Estimates, from a fitted model

# ML-estimated atomic volume [Å³]; ML-estimated energy of formation [eV/at.]; ML-estimated thermal conductivity [W/mK]; ML-estimated melting point [kelvins]
Rb2Yb2NiTe4S: 31.0 -1.23 0.72 1185
Mn0.1InFe0.9Co2: 13.29 -0.06 39.0 1362
Sr3LiOs2O9: 12.46 -2.22 2.15 1659
Ca3MoCl2O5: 17.19 -2.79 1.96 1423
CsInLaP2HO9: 14.29 -2.64 1.52 1468
La2GeO4(CH2): 14.06 -2.15 1.88 1190
NaB13: 7.98 -0.14 44.6 2083
CsHPdC7S5F2: 18.24 -0.25 1.49 604
HoB4Ni: 9.81 -0.62 23.7 2099
YB2H6Br3: 16.40 -0.76 1.69 605
GdBaCuFeS5: 21.8 -1.48 1.19 1354
Ba2GaH7: 14.65 -0.44 2.53 897
TbH2SeO5F: 11.74 -1.95 1.49 877
H5C2Br: 11.51 -0.16 2.11 217
PC4S4Br2N4F6: 18.26 -0.51 1.39 333
Sb1.9Nb0.1H4AuF16 (P-1): 13.09 -1.93 1.23 384